R-3m CaCN2(01-12) on P4/nmm SrTiN2(001)
functional: ML-r2SCAN+rVV10
remark: this method failed a lab check
ideal work of separation (W_sep): 0.62 J/m2

hexagonal Pt₂B(0001) grown on cubic AlSb(111)A, lattice match 2
functional: ML-r2SCAN+rVV10
remark: this method failed a lab check
ideal work of separation (W_sep): 2.56 J/m2

trigonal SnSe₂(0001) grown on trigonal SrMg₂N₂(0001)
functional: ML-r2SCAN+rVV10
remark: this method failed a lab check
ideal work of separation (W_sep): 0.72 J/m2

cubic Cu(111) grown on orthorhombic Ni₂Si(100)
functional: ML-r2SCAN+rVV10
remark: this method failed a lab check
ideal work of separation (W_sep): 3.37 J/m2